{"formula": "orthorhombic MoO3(100)/orthorhombic Sr2SnS4(100) interface, lattice match 2", "xc": "ML-r2SCAN+rVV10", "minimum distance across the interface d_min [Å]": 2.63}
{"formula": "Hf4Ga4AgAsO17", "sg": "P-1", "xc": "ML-r2SCAN meta-GGA", "lattice vibrational free energy at 100 K [meV atom⁻¹]": 66.6}
{"formula": "Mg4ScIn4Bi3Te16", "sg": "P21", "xc": "ML-HSE06 hybrid DFT", "predicted band-gap energy (incl. SOC) [eV]": 1.24}
{"formula": "Sn12H8BrFRu", "sg": "Cc", "xc": "ML-r2SCAN meta-GGA", "r2SCAN band gap without spin-orbit coupling [eV]": 1.18}
{"formula": "Sr6MnO8", "sg": "Fm-3m", "xc": "ML-r2SCAN+U shifted to the HSE06 gap", "predicted onset–gap separation (E_onset − E_gap) [eV]": 0.225}
{"formula": "cubic BAs(111)A/SiC(110) [F-43m] interface", "xc": "ML-r2SCAN+rVV10", "minimum distance across the interface d_min [Å]": 1.66}
{"formula": "Fe8Co3Si6Pd2", "sg": "P-1", "xc": "ML-r2SCAN meta-GGA", "elastic constant C66 [GPa]": 91.9}
{"formula": "Na6ZnTe4", "sg": "P63mc", "xc": "ML-r2SCAN+rVV10 shifted to the HSE06 gap", "predicted onset–gap separation (E_onset − E_gap) [eV]": 0.071}